Task: estimate the ML-r2SCAN+rVV10 result for Fe(110) on ZnF2(100) (rutile structure) (remark: this method failed a lab check).
Answer: work of separation W_sep 1.27 J/m^2

Q: What does ML-HSE give for Ca1 Li1 Np1 O5 in P2₁/c?
A: The estimated Eg is 2.98 eV.

Q: What does ML-r2SCAN+U and HSE06 give for F7 Fe1 Zr1 in P2₁?
A: The ion-clamped dielectric constant is 2.43.

Q: What does ML-r2SCAN+rVV10 give for amorphous Sn52Cu29Si11Ga8 oxide (remark: a learned potential made the glass)?
A: The formation energy per atom is -1.80 eV/atom.

Task: estimate the ML-r2SCAN+rVV10 result for a tetragonal Nb₅Se₄ (110)/bcc Mo (110) junction (remark: this method failed a lab check).
Answer: work of separation W_sep 2.40 J/m^2

Q: What does ML-r²SCAN give for Cr1 Cu15 Fe2 Sc3 in P4̄m2?
A: The formation energy is -0.06 eV/atom.

Task: estimate the ML-r²SCAN result for β2-Na₂ThF₆(033̄2) surface (from the bulk band edges).
Answer: ionization potential (IP) 9.50 eV

Task: estimate the ML-r²SCAN result for Ba as a dilute alloying solute in manganese metal in I4̄3m.
Answer: solution energy relative to the elemental solute 3.55 eV